ML estimates for known or invented materials (not first-principles results).

HLaTiO4 [P4/nmm] (at 300 K) was studied in ML-r2SCAN, where its frequency below which heat is carried (50%) equals 77.2 cm-1.